# Approximate values from a learned model for known or invented materials (not simulated directly)

* Ru3Te5 in Pmn21, (0 1 0) facet: ML-r2SCAN+rVV10 surface energy 1.04 J/m²
* ordered K0.5Rb0.5SbWO6 in Cm, (0 1 0) facet: ML-r2SCAN meta-GGA surface energy 1.08 J/m²